ML-r²SCAN+rVV10 predicts that tetragonal lanthanum oxybromide (P4/nmm) (temp. 300 K) has a κ_L (isotopically pure) of 5.9 W m-1 K-1.

ML-r2SCAN predicts that ZnSi2HgTe6 (Pna21) has a directionally averaged lattice thermal conductivity κ_l at room temperature for a monoisotopic composition (Peierls–Boltzmann equation, r2SCAN) of 0.84 W m-1 K-1.

ML-r2SCAN gives triclinic Li2Ni2Mo3O12 (P-1) (temp. 300 K) a κ_L (isotopically pure) of 2.12 W m-1 K-1.

ML-r2SCAN predicts that rhombohedral scandium carbodiimide (R-3c) has a directionally averaged lattice thermal conductivity κ_l at room temperature for a monoisotopic composition (Peierls–Boltzmann equation, r2SCAN) of 4.7 W m-1 K-1.

ML-r2SCAN gives tetragonal K2CaTa2O7 (I4/mmm) (temp. 300 K) a κ_L (isotopically pure) of 4.2 W m-1 K-1.

ML-r²SCAN+U predicts that Ge2La2S7 (Fd-3m) (at 300 K) has a κ_L (isotopically pure) of 1.86 W m-1 K-1.

ML-r2SCAN gives La3CoGaS7 (P63) (at 300 K) a κ_L (isotopically pure) of 1.31 W m-1 K-1.

ML-r2SCAN predicts that orthorhombic Zn5In6O14 (Cmc2_1) has a directionally averaged lattice thermal conductivity κ_l at room temperature for a monoisotopic composition (Peierls–Boltzmann equation, r2SCAN) of 7.4 W m-1 K-1.

ML-r2SCAN predicts that monoclinic SrHfSnO5 (C2/c) (temp. 300 K) has a κ_L (isotopically pure) of 2.45 W m-1 K-1.

ML-r2SCAN predicts that Ga2GeTe (I-42d) has a directionally averaged lattice thermal conductivity κ_l at room temperature for a monoisotopic composition (Peierls–Boltzmann equation, r2SCAN) of 10.8 W m-1 K-1.

ML-r2SCAN predicts that rhombohedral sodium yttrium sulfide (R-3m) (temp. 300 K) has a κ_L (isotopically pure) of 4.7 W m-1 K-1.

ML-r²SCAN+rVV10 predicts that BeGaAsTe (Pmm2) (at 300 K) has a κ_L (isotopically pure) of 38 W m-1 K-1.